Surrogate-model predictions

- 4H-SiC, defect pair of vanadium at an interstitial site and germanium substituting for silicon: ML-predicted HSE06 hybrid DFT E_bind (Fermi level in the middle of the gap, positive means attraction) 0.03 eV
- m-HfO2, Se(O)–Be(Hf) complex: ML-predicted HSE06 hybrid DFT E_bind (Fermi level at the host's own trapped hole's level, positive means attraction) 3.45 eV
- monoclinic Ga2O3, Sr(Ga)–Be(Ga) complex: estimated HSE06 hybrid DFT (remark: shallow levels aren't counted) transition level ε(−1/−2) measured from the VBM 1.91 eV
- ordered Hf0.5Zr0.5O2 [No. 7], Mn(Zr)–Cd(Hf) complex, atomically ordered alloy: estimated HSE06 hybrid DFT (remark: shallow levels aren't counted) transition level ε(+3/+2) measured from the VBM 0.33 eV
- monoclinic ZrO2 [P21/c], interstitial Cr next to interstitial O: surrogate HSE06 hybrid DFT E_bind ((Cr(i)–O(i))[−1] formed from Cr(i)[+1] + O(i)[−2], positive means attraction) 0.75 eV
- wurtzite BeO, H(i)–Sr(Be) complex: surrogate HSE06 hybrid DFT E_bind (Fermi level at the conduction band minimum, positive means attraction) -0.08 eV
- GaAs [No. 216], migration of the Cu(Ga)–v(Ga) pair, zinc-blende, q=-5: ML-estimated r2SCAN meta-GGA migration barrier 1.87 eV
- BN [No. 216], Mg(B)–Ga(N) complex: ML-HSE06 hybrid DFT (remark: shallow levels aren't counted) transition level ε(+2/+1) measured down from the CBM 4.59 eV
- zinc-blende InP [No. 216], v(In)–Hf(In) complex: estimated HSE06 hybrid DFT (remark: shallow levels aren't counted) transition level ε(−1/−2) measured from the VBM 0.72 eV
- 2H-WSe2 [P63/mmc], Ba on W's site next to interstitial N: surrogate HSE06 hybrid DFT E_bind ((Ba(W)–N(i))[−1] formed from Ba(W)[−1] + N(i)[0], positive means attraction) 1.68 eV
- 2H-AlN, K(i)–Cl(i) complex: surrogate HSE06 hybrid DFT (remark: shallow levels aren't counted) transition level ε(+2/+1) measured from the VBM 2.58 eV
- zincite (ZnO), F(i)–v(Zn) complex: ML-HSE06 hybrid DFT E_bind ((v(Zn)–F(i))[0] formed from v(Zn)[0] + F(i)[0], positive means attraction) 2.05 eV
- Sc2O3 [No. 206], copper interstitial migration, bixbyite, q=+2: ML-predicted r2SCAN meta-GGA migration barrier 1.08 eV
- wurtzite GaN, Ga(i)–Mo(Ga) complex: ML-predicted HSE06 hybrid DFT E_bind (Fermi level at the valence band maximum, positive means attraction) -2.87 eV
- CuAu-type In0.5Ga0.5As, Sc(Ga)–Ni(Ga) complex, atomically ordered alloy: ML-predicted HSE06 hybrid DFT E_bind ((Ni(Ga)–Sc(Ga))[−1] formed from Ni(Ga)[−1] + Sc(Ga)[0], positive means attraction) -0.03 eV
- zinc-blende Si0.5Ge0.5, B(Ge)–Al(Si) complex, atomically ordered alloy: surrogate HSE06 hybrid DFT E_bind ((Al(Si)–B(Ge))[−2] formed from Al(Si)[−1] + B(Ge)[−1], positive means attraction) -0.31 eV
- diamond cubic Si, v(Si)–Sc(Si) complex: ML-predicted HSE06 hybrid DFT E_bind (neutral defects, positive means attraction) 2.59 eV
- Al2O3 [No. 167], migration of the Sr(Al)–v(Al) pair, corundum, q=-4: ML-predicted r2SCAN meta-GGA migration barrier 2.68 eV
- C [No. 227], zinc interstitial migration, diamond-cubic, q=0: ML-predicted HSE06 hybrid DFT migration barrier 1.24 eV
- anatase TiO2, Cr(i)–Nb(Ti) complex: ML-estimated HSE06 hybrid DFT (remark: shallow levels aren't counted) transition level ε(+5/+4) measured from the VBM 1.5 eV
- Ge [No. 227], migration of the Cr(Ge)–v(Ge) pair, diamond-cubic, q=+3: estimated r2SCAN meta-GGA migration barrier 1.49 eV
- cubic Y2O3 [Ia-3], S on O's site next to Zr on Y's site: ML-predicted HSE06 hybrid DFT E_bind (neutral defects, positive means attraction) 0.57 eV
- Au [Fm-3m], I migration by the vacancy mechanism, fcc, on Au's site, paired with a vacancy of Au: ML-estimated r2SCAN meta-GGA migration barrier 0.85 eV
- zinc-blende ZnSe, v(Se)–Hf(Zn) complex: ML-estimated HSE06 hybrid DFT (remark: shallow levels aren't counted) transition level ε(+4/+2) measured from the VBM 0.37 eV